Estimated by a model fitted to DFT

Formula  Space group  Case  Theory  Result
diamond  -  0 state of Zn in interstitial configuration  estimated r2SCAN  kinetic barrier to long-range diffusion 3.07 eV
SiC  P63mc  sulfur hopping via vacancies, 4H, on C's site, paired with a vacancy of C, charge -1  ML-r2SCAN  diffusion barrier 3.67 eV
HfSiO4  I41/amd  +1 state of Fe on interstitial sites, zircon-type  surrogate r2SCAN  kinetic barrier to long-range diffusion 0.53 eV
ZrO2  P42/nmc  Al in interstitial configuration carrying total charge +1, tetragonal  ML-predicted r2SCAN  migration enthalpy 1.74 eV
HfO2  Pca21  vacancy-mediated I diffusion, polar orthorhombic, on O's site, paired with a vacancy of O, charge +3  ML-predicted r2SCAN  energy barrier for diffusion (excluding formation) 2.13 eV
rutile GeO₂  -  vanadium diffusing interstitially, 2+ charge state  ML-predicted HSE06 hybrid DFT  migration barrier 1.17 eV
GaAs  -  0 state of interstitial Hf atoms, zinc-blende  estimated HSE06  activation energy for migration 1.64 eV
wurtzite GaN  -  Se_N–V_N complex carrying total charge +2  surrogate r2SCAN  migration enthalpy 4.25 eV
BAs  F-43m  mobile interstitial Mn [+2], zinc-blende  surrogate HSE06  long-range migration barrier 1.93 eV
θ-Al2O3  -  interstitial Bi, q = +1  ML-HSE06  hopping barrier for long-range diffusion 0.83 eV
zinc-blende ZnSe  -  +2 state of Hf on interstitial sites  ML-estimated r2SCAN  rate-limiting migration barrier 1.26 eV
Ga2O3  C2/m  Te migration by the vacancy mechanism, β-phase, on O's site, paired with a vacancy of O, charge +2  ML-estimated r2SCAN  hopping barrier for long-range diffusion 2.73 eV
ZnTe  F-43m  C migration by the vacancy mechanism, zinc-blende, on Te's site, paired with a vacancy of Te, charge -2  ML-predicted r2SCAN  rate-limiting migration barrier 2.08 eV